Output of a DFT surrogate for possibly hypothetical materials (not simulated directly).

When the interface of Hg$_{0.375}$Cd$_{0.125}$Mg$_{0.5}$Te with CdTe$_{0.375}$S$_{0.625}$, (001) orientation, at the in-plane lattice constant of CdTe is calculated with ML-HSE06+SOC (remark: this method failed a lab check), the valence band offset E$_v$(first layer) − E$_v$(second layer) is 0.08 eV.
We ran ML-r2SCAN meta-GGA on the (001) surface of Mg3Ga3N5 (P-1) (from the bulk band edges) and found that its valence band maximum below the vacuum level is 4.31 eV.
When Ba2NiHgC2O6F4 (C2/c) is calculated with ML-r2SCAN meta-GGA, the r2SCAN-BTE orientationally averaged lattice thermal conductivity at 300 K in the isotopically pure limit is 1.02 W m⁻¹ K⁻¹.
When hexagonal LaNbGe$_3$ (P6$_3$/mmc) is calculated with ML-r2SCAN meta-GGA, the bulk modulus is 107 GPa.